Predictions of a model fitted to DFT for materials that may not exist (not simulated directly).

With ML-r2SCAN+rVV10, we obtain for NbOBr2Cl [P-421m, no. 113] a shear modulus of 11.5 GPa.
With ML-r²SCAN, we obtain for ScK2Ge [Fm-3m, no. 225] a shear modulus of 10.3 GPa.
With ML-r²SCAN, we obtain for ZrPa2Ti5Sb7 [Cmcm, no. 63] a shear modulus of 57 GPa.
With ML-r²SCAN, we obtain for Mg6NiAl [Amm2, no. 38] a shear modulus of 26.1 GPa.
With ML-r²SCAN, we obtain for LaNpV2O9 [P2/c, no. 13] a shear modulus of 29.4 GPa.
With ML-r²SCAN, we obtain for AlAgAsPH2O8 [P21/c] a shear modulus of 33.6 GPa.
With ML-r²SCAN, we obtain for CaZnTe2 [P63mc, no. 186] a shear modulus of 14.2 GPa.
With ML-r²SCAN, we obtain for HfTa4N3 [C2/m] a shear modulus of 140 GPa.
Calculations on Ti4CrScC4H2 [P4mm] with ML-r²SCAN yield a shear modulus of 127 GPa.
With ML-r2SCAN+rVV10, we obtain for CaCu2SiTe4 [I222] a shear modulus of 9.8 GPa.
With ML-r²SCAN, we obtain for Nb4WTe4 [Cm, no. 8] a shear modulus of 29.2 GPa.
Calculations on Pd4ZnAl5 [P4/mmm] with ML-r²SCAN yield a shear modulus of 50 GPa.